Surrogate-model predictions for materials that may not exist.

Within ML-r2SCAN, molybdenum trisulfide (No. 167) is found to have an elastic shear modulus of 40.6 GPa. Within ML-r²SCAN+U and HSE06, RuAs₂O₆·4H₂O (No. 15) is found to have an optical dielectric constant of 2.80. Within ML-r2SCAN, ReSi₁₀W₄ (No. 229) is found to have a free-carrier plasma frequency of 3.21 eV. LiMgIrH6 (P-31c) was studied in ML-r2SCAN (remark: without LO-TO splitting), where its highest-frequency Γ mode without LO–TO splitting equals 2149 1/cm. CrH₁₂C₁₅N₂O₇ (No. 56) was studied in ML-r²SCAN+rVV10, where its effective mass of a hole (m*_h) equals 13.7 mₑ. Within ML-HSE06, CaO₆RhSr₂ (No. 225) is found to have an optical dielectric constant of 6.19. Within ML-r2SCAN, TaMoN on a GaAs(110) substrate is found to have an areal energy density of the interface of 0.58 J/m^2. Within ML-r2SCAN, Ag₃Cr₄MgMn₆Se₂₀ (No. 156) is found to have a bulk modulus B_0 of 59 GPa. Within ML-r²SCAN+rVV10, C₂₄H₃₁BN₉Tl (No. 160) is found to have an elastic shear modulus of 4.51 GPa. The (001) surface of Ag2SeO4 (Fddd) (from the bulk band edges) was studied in ML-r2SCAN, where its E_vac − E_VBM equals 6.62 eV. the Na₂O(111) (antifluorite type)/Sn(100) interface was studied in ML-r²SCAN+rVV10 with HSE06 band edges, where its Schottky barrier height for electrons equals 2.13 eV. Within ML-r²SCAN+rVV10, non-crystalline Hf₂₇.₆Si₇.₃O₅₅.₃N₉.₈ (remark: a learned potential made the glass) is found to have a Young's modulus (Y) of 140 GPa.